Learned estimates of DFT results for real and hypothetical materials.

ML-r2SCAN+rVV10 predicts that PbS₈Sn₇ in R3, #146 has an estimated smallest direct gap of 1.47 eV.
ML-HSE06 hybrid DFT predicts that LiBaLaTeO6 in R3 has an estimated smallest direct gap of 5.36 eV.
ML-HSE06 hybrid DFT gives CaMn4H8 in C2/m an estimated smallest direct gap of 1.52 eV.
ML-r2SCAN+rVV10 gives C9H10F6O5 in P21 an estimated smallest direct gap of 6.02 eV.
ML-r2SCAN+rVV10 predicts that Ge₁₃H₁₆O₂ in P2₁, #4 has an estimated smallest direct gap of 2.25 eV.
ML-r2SCANh gives Li₂Se₂Sn₂Te in R-3m, #166 an estimated smallest direct gap of 1.45 eV.
ML-HSE06 hybrid DFT predicts that K8Na2Te5As4 in P-1 has an estimated smallest direct gap of 1.74 eV.
ML-HSE06 hybrid DFT gives C₁₃H₁₇VO₃ in P-1, #2 an estimated smallest direct gap of 3.55 eV.
ML-HSE06 hybrid DFT gives Ge₃In₂Li₃NaNp₂O₉ in R3, #146 an estimated smallest direct gap of 2.00 eV.
ML-r2SCAN+U predicts that F₅NiRa in C2/c, #15 has an estimated smallest direct gap of 1.84 eV.
ML-r2SCAN meta-GGA gives CaGe₂N₆ in R-3m, #166 an estimated smallest direct gap of 1.98 eV.
ML-HSE06 hybrid DFT gives AlGa₃Se₄ in P6₃mc, #186 an estimated smallest direct gap of 2.17 eV.
ML-r2SCAN+U predicts that Cu₂H₃LiMo₂O₁₀ in C2/m, #12 has an estimated smallest direct gap of 2.50 eV.
ML-HSE06 hybrid DFT gives B₂GeO₅ in P-31m, #162 an estimated smallest direct gap of 6.05 eV.
ML-r2SCAN+rVV10 gives Cs₄STe in P4/mmm, #123 an estimated smallest direct gap of 2.16 eV.
ML-r2SCAN meta-GGA predicts that Ge₃Mg₂O₈ in C2/m, #12 has an estimated smallest direct gap of 4.39 eV.